Source of all values: a machine-learned model estimating the named method's output, not calculations or measurements. Some random noise has been added.

In the ML-predicted r2SCAN description of N on the Si sublattice at the buried interface of Na-covered SiGe(001) (remark: an idealized interface), the segregation energy (minimum dopant energy over interface sites minus its energy within the semiconductor) is -0.9 eV.
Q: What is the ML-predicted r2SCAN solute segregation energy (energy with the dopant at its preferred interface site less that with it in the semiconductor) for one Bi atom in place of a host Si atom at the junction of Zr$_{5}$Si$_{3}$ and Si(111) (remark: an idealized interface)? A: about -0.3 eV.
Note on C at a site normally held by Si where Ti$_{2}$Pd (relaxed from COD 1522585) meets Si(110) (remark: an idealized interface): minimum segregation energy (interface minus semiconductor interior, at the most favourable site) with ML-predicted r2SCAN is -2.25 eV.
If ML-predicted r2SCAN is used for N on the Ge sublattice at the NbN/Ge(001) interface (remark: an idealized interface), the resulting segregation energy per atom (most stable interface position minus a position inside the semiconductor) is -1.7 eV.
Result for Mg at a site normally held by Si where Pt (fcc) meets Si(110) (remark: an idealized interface), ML-predicted r2SCAN level, interfacial segregation energy (energy at the preferred interface site, taking the semiconductor interior as zero): -3.96 eV.
For a system consisting of the a-Y$_{0.8}$Al$_{0.2}$O$_{1.5}$/Si(001) interface with the S_Si substitutional defect (remark: an idealized interface; a learned potential made the glass), the ML-predicted r2SCAN segregation energy (best interface site versus semiconductor bulk, negative values favour pile-up) is -1.1 eV.
Question: For one Ru atom in an interstitial position at the plane of contact between Pb and Si(110) (remark: an idealized interface), what is the segregation energy (best interface site versus semiconductor bulk, negative values favour pile-up) in ML-predicted r2SCAN? Answer: -1.1 eV.
Next is B on the Ge sublattice at the boundary between Ge(001) and a film of Au (remark: an idealized interface), where ML-predicted r2SCAN puts the segregation energy (energy change on moving the dopant from inside the semiconductor to its most stable interface site) at -0.2 eV.
With ML-predicted r2SCAN, the segregation energy (negative when the best interface site is more stable than a site inside the semiconductor) for an interface between Er and Si(111) containing interstitial Au (remark: an idealized interface) is -3.1 eV.
For substitutional C at the AuZn (relaxed from COD 1510322)/Ge(001) interface (remark: an idealized interface), we find the ML-predicted r2SCAN segregation energy (final minus initial energy as the dopant leaves the semiconductor interior for the best interface site) to be 0.0 eV.
